Rough figures, taken from calculations and perturbed at random.

The predicted hole barrier from the first layer into the second for the β-Al1.25In0.5Ga0.25O3/β-Ga1.5Al0.5O3 heterojunction, (−201) orientation, at the in-plane lattice constant of β-Al0.5Ga1.5O3 (remark: this method failed a lab check: barrier for holes), using approximate dielectric-dependent hybrid + SOC, is about 0.01 eV.
System: the In0.6875Ga0.3125As0.875Sb0.125/Ga0.75Al0.25Sb heterojunction, (001) orientation, at the in-plane lattice constant of InAs; functional: approximate HSE06 + SOC; hole barrier from the first layer into the second: -0.4 eV.
In the approximate HSE06 + SOC description of the GaSb0.0625As0.9375/In0.375Al0.25Ga0.375As heterojunction, (001) orientation, at the in-plane lattice constant of In0.125Al0.875As, the hole barrier from the first layer into the second is about 0.22 eV.
With the approximate HSE06 + SOC functional, the hole barrier from the first layer into the second for the In0.3125Al0.6875As0.875Sb0.125/AlSb0.4375As0.5625 heterojunction, (110) orientation, at the in-plane lattice constant of InP works out to -0.34 eV.
The hole barrier from the first layer into the second that approximate HSE06 + SOC assigns to the Al0.5625In0.4375As/In0.875Ga0.125As0.5P0.5 heterojunction, (110) orientation, at the in-plane lattice constant of InP is -0.11 eV.
Our approximate HSE06 + SOC estimate of the hole barrier from the first layer into the second for the Ge/In0.25Ga0.75As0.625P0.375 heterojunction, (110) orientation, at the in-plane lattice constant of Ge is 0.4 eV.
With approximate HSE06 + SOC, the hole barrier from the first layer into the second for the Si0.46875Ge0.40625Sn0.125/Ge heterojunction, (001) orientation, at the in-plane lattice constant of Ge is -0.04 eV.
The approximate HSE06 + SOC prediction for the hole barrier from the first layer into the second of In0.0625Al0.9375As0.4375Sb0.5625/In0.1875Ga0.8125As0.75Sb0.25 on InP(001) is about 0.05 eV.
The approximate dielectric-dependent hybrid + SOC functional places the hole barrier from the first layer into the second for β-Al0.5In0.25Ga1.25O3/β-Al0.25In0.25Ga1.5O3 on β-Ga2O3(001) (remark: this method failed a lab check: barrier for holes) at 0.0 eV.
The hole barrier from the first layer into the second for In0.1875Ga0.8125Sb/In0.9375Al0.0625As on GaSb(001), according to approximate HSE06 + SOC, is 0.8 eV.
The approximate HSE06 + SOC value of the hole barrier from the first layer into the second for the ZnS0.5625Se0.0625Te0.375/Zn0.5Mg0.5S0.4375Se0.5625 heterojunction, (001) orientation, at the in-plane lattice constant of GaAs is 1.19 eV.
Result for AlP/In0.0625Ga0.9375P on GaP(001), approximate HSE06 + SOC level, hole barrier from the first layer into the second: about -0.59 eV.
Next is the Ge/Ge0.8125Si0.1875 heterojunction, (001) orientation, at the in-plane lattice constant of Ge, where approximate HSE06 + SOC puts the hole barrier from the first layer into the second at 0.24 eV.
